# Machine-learning estimates

Compound & Space group & Case & Method & Remark & Result \\
\hline
SnS (stannous sulfide) & Pnma & substitutional antimony on the tin site (SbSn) & ML-r2SCAN+rVV10 with HSE06 band edges & further charges may be stable & (+/0) level relative to the valence band maximum 1.15 eV \\
amorphous Ge–Si–Se (32 at.% Ge, 15 at.% Si and 53 at.% Se) & - & - & an ML model of a learned potential & - & specific mass 4.04 g/cm3 \\
Li10Ce3Gd3Te16 & Pmma & - & ML-r2SCAN+rVV10 & - & enthalpy of formation -1.38 eV atom⁻¹ \\
MgAs₂O₆ (0001) surface & P31m & from the bulk band edges & ML-HSE06 & - & ionization energy 8.10 eV \\
ZrO₂ (001) (tetragonal zirconia type) with a Mo (110) overlayer & - & - & ML-r2SCAN+rVV10 with HSE06 band edges & - & n-type Schottky barrier height 1.28 eV \\
MgCdSi₂P₄ (001) surface & I-4 & - & ML-r2SCAN & - & specific surface energy 1.09 J/m2 \\
C₁₂H₉CdN₃O₄ & P-1 & - & ML-r2SCAN+rVV10 & - & enthalpy of formation -0.29 eV atom⁻¹ \\
Mg₇Tl₁₄Pt₈Se₂Br₄₄ & P-1 & - & ML-r2SCAN+rVV10 & - & enthalpy of formation -0.97 eV atom⁻¹ \\
Co2CrGe & Fm-3m & - & ML-PBEsol & - & elastic shear modulus 86 GPa \\
Ta₀.₇Ho₀.₃O₂.₂/InGaAs₂ insulator-semiconductor interface & - & - & ML-r2SCAN with hybrid band edges & a learned potential made the glass; this method failed a lab check; 4f levels left out & ΔEc (Ta₀.₇Ho₀.₃O₂.₂ relative to InGaAs₂) 2.33 eV \\
Na₂AuSiO₄ & C2/c & - & ML-HSE06 & - & estimated band-gap energy 2.13 eV \\
amorphous Fe–Zn–B (58 at.% Fe, 20 at.% Zn and 22 at.% B) & - & - & ML-r2SCAN & a learned potential made the glass; the modulus is about 15% above a fully relaxed glass's & modulus of elasticity 149 GPa \\
Ba3PdPtO7 & P2/m & - & ML-r2SCAN & - & estimated band-gap energy 0.49 eV \\
C16H18NPS2 & P-1 & - & ML-r2SCAN & - & static dielectric constant 4.04 \\
Ga3Sb4Pd24Au & P3m1 & (11-21) surface & ML-r2SCAN & - & specific surface energy 1.36 J/m2 \\
Ca3Ge2P4 & P21/c & Se on P's site & ML-r2SCAN with HSE06 band edges & further charges may be stable & (0/−) level relative to the valence band maximum 1.37 eV \\
Sn₂Si₂As₃P & C2 & vacancy on the tin sublattice (VSn) & ML-DD-RSH-CAM & further charges may be stable & (+/0) level relative to the valence band maximum 0.12 eV \\
Tc-Cr-Ga compound TcCr₂Ga₄ & P4/mmm & (101) face & ML-r2SCAN & - & vacuum work function 4.38 eV \\
Nd₃B₂N₄ (051) surface & Immm & - & ML-r2SCAN & - & vacuum work function 2.43 eV \\
Zn₀.₀₆₂₅Cd₀.₀₆₂₅Mg₀.₈₇₅S/Zn₀.₁₂₅Cd₀.₂₅Mg₀.₆₂₅S interface, coherently strained to (001)-oriented GaAs & - & - & ML-HSE06 + spin-orbit coupling & this method failed a lab check & valence band offset Ev(Zn₀.₀₆₂₅Cd₀.₀₆₂₅Mg₀.₈₇₅S) − Ev(Zn₀.₁₂₅Cd₀.₂₅Mg₀.₆₂₅S) -0.26 eV \\
barium thulium titanium oxide BaTm₂Ti₂O & P4/mmm & - & ML-r2SCAN & - & K0 60 GPa \\
La3Al2Ga3 & Cmcm & - & ML-r2SCAN & - & enthalpy of formation -0.64 eV atom⁻¹ \\
Ba2Na2V4Ni2O15 & Pna21 & - & ML-r2SCAN+U and HSE06 & - & static dielectric constant 10.6 \\
Cd4TeSe3 & R3m & Ge on Cd's site, in the growth that favours it most & ML-r2SCAN+rVV10 with HSE06 band edges & further charges may be stable & defect formation energy E^f for a mid-gap Fermi level 0.72 eV \\